Output of a DFT surrogate.

Si solute in Ni at 600 K
functional: ML-r2SCAN
Gibbs free energy of grain boundary segregation: -0.40 eV

LaAlO₃/KTa₀.₅Sb₀.₅O₃ heterostructure, coherently strained to (001)-oriented AgNbO₃
functional: an ML model of a dielectric-dependent hybrid + spin-orbit coupling
remark: this method failed a lab check
conduction band step from LaAlO₃ to KTa₀.₅Sb₀.₅O₃: -0.52 eV